Approximate values: calculated results with some random noise added.

Turning to the O interstitial at the interface between Si0.5Ge0.5 and the Ge(001) substrate (1.55×10¹⁴ per cm²) (remark: the alloy is an ordered stand-in), the approximate HSE06 energy to transfer the dopant from the Si0.5Ge0.5 interior to the interface amounts to 0.02 eV.
The approximate r2SCAN value of the energy to transfer the dopant from the Al0.25Ga0.75N interior to the interface for As in place of N at the interface of Al0.25Ga0.75N on GaN(0001) (2.85×10¹⁴ per cm²) is about -0.4 eV.
If approximate r2SCAN is used for F as an interstitial at the interface of AlAs on GaAs(001) (0.78×10¹⁴ per cm²), the resulting energy to transfer the dopant from the AlAs interior to the interface is -0.1 eV.
When substitutional Sb on the N site at the In0.25Ga0.75N/GaN(0001) interface (2.85×10¹⁴ per cm²) is treated with approximate r2SCAN, the energy to transfer the dopant from the In0.25Ga0.75N interior to the interface is about -0.1 eV.
If approximate r2SCAN is used for the Si0.5Ge0.5/Ge(001) heterojunction with an interfacial Ge or Si atom replaced by S (1.55×10¹⁴ per cm²) (remark: the alloy is an ordered stand-in), the resulting energy to transfer the dopant from the Si0.5Ge0.5 interior to the interface is about 0.00 eV.
[approximate r2SCAN] The energy to transfer the dopant from the In0.25Ga0.75N interior to the interface for Sc_Ga or Sc_In at the In0.25Ga0.75N/GaN(0001) interface (0.95×10¹⁴ per cm²) (remark: a nearly equal site gives another shift) is about -0.04 eV.
In this work, the energy to transfer the dopant from the GaAs interior to the interface for Cd_Al or Cd_Ga at the Al0.5Ga0.5As/GaAs(001) interface (0.78×10¹⁴ per cm²) at the approximate r2SCAN level is 0.06 eV.
Note on substitutional O on the N site at the AlN/GaN(0001) interface (2.85×10¹⁴ per cm²): energy to transfer the dopant from the AlN interior to the interface with approximate HSE06 is -0.4 eV.
Question: For interstitial Cu at the In0.5Al0.5P/In0.5Ga0.5P(001) interface (1.55×10¹⁴ per cm²), what is the energy to transfer the dopant from the In0.5Ga0.5P interior to the interface in approximate r2SCAN? Answer: -0.13 eV.
As for F as an interstitial at the interface of Si0.5Ge0.5 on Si(001) (1.69×10¹⁴ per cm²) (remark: the alloy is an ordered stand-in), the energy to transfer the dopant from the Si0.5Ge0.5 interior to the interface with approximate r2SCAN comes out at 0.04 eV.
Density functional theory with approximate r2SCAN puts the segregation energy relative to bulk germanium for lead substituted for germanium or silicon at the interface of Ge grown on Si(001) (1.69×10¹⁴ per cm²) at -0.01 eV.
The segregation energy relative to bulk silicon for gallium substituted for germanium or silicon at the interface of Ge grown on Si(001) (1.69×10¹⁴ per cm²), according to approximate r2SCAN, is about -0.59 eV.
For the energy to transfer the dopant from the In0.5Al0.5As interior to the interface of Be_Al or Be_In at the In0.5Al0.5As/InP(001) interface (1.43×10¹⁴ per cm²), approximate r2SCAN yields 0.06 eV.
The approximate HSE06 prediction for the segregation energy relative to bulk silicon of Tl in place of Ge or Si at the interface of Ge on Si(111) (1.95×10¹⁴ per cm²) is -0.37 eV.
We consider Al in place of Ge or Si at the interface of Ge on Si0.25Ge0.75(001) (0.79×10¹⁴ per cm²) (remark: the alloy is an ordered stand-in), for which the approximate r2SCAN energy to transfer the dopant from the Si0.25Ge0.75 interior to the interface is about -0.13 eV.
We consider Bi_As or Bi_P at the In0.5Ga0.5P/GaAs(001) interface (1.56×10¹⁴ per cm²), for which the approximate HSE06 energy to transfer the dopant from the GaAs interior to the interface is 0.0 eV.
In the approximate HSE06 description of Na as an interstitial at the interface of Ge on Si(110) (1.59×10¹⁴ per cm²), the segregation energy relative to bulk germanium is -0.06 eV.
